Machine-learning estimates, not calculations

formula, system, method, remark, ε(0/-1) − E_V [eV]
diamond cubic Si, Al on Si's site next to Au on Si's site, estimated HSE06, shallow levels aren't counted, 0.61